Rough figures, taken from calculations and perturbed at random.

Note on As on Si's site next to Zr on Si's site in α-quartz SiO2 (P3221): E$_{bind}$ (energy cost of separating the pair) for As$_{\mathrm{Si}}^{+}$ + Zr$_{\mathrm{Si}}^{0}$ → (As$_{\mathrm{Si}}$–Zr$_{\mathrm{Si}}$)$^{+}$ with approximate DFT-r2SCAN is -0.02 eV.
Here the metastable (-/0) level's depth below the conduction band minimum for the V$_{\mathrm{O}}$–Ca$_{\mathrm{Ga}}$ center in beta-Ga$_{2}$O$_{3}$ (C2/m, no. 12) is given by approximate DFT-HSE06 as about 1.2 eV.
Q: What is the approximate HSE06+SOC valence band step from In$_{0.5625}$Ga$_{0.4375}$As$_{0.1875}$Sb$_{0.8125}$ to In$_{0.0625}$Al$_{0.9375}$Sb for an In$_{0.0625}$Al$_{0.9375}$Sb/In$_{0.5625}$Ga$_{0.4375}$As$_{0.1875}$Sb$_{0.8125}$ heterostructure, (001) orientation, at the in-plane lattice constant of GaSb? A: about -0.78 eV.
Using approximate DFT-r2SCAN, we find that the segregation energy normalised per defect for a (10$\bar{1}$2) grain boundary in Ru with a vacancy at the tight site is about -1.99 eV.
At the approximate DFT-HSE06 level, the E$_{seg}$ (relative to bulk GaAs) for the GaAs/Ge(001) interface containing Li interstitials (1.55 x 10^14 cm^-2) is -0.28 eV.
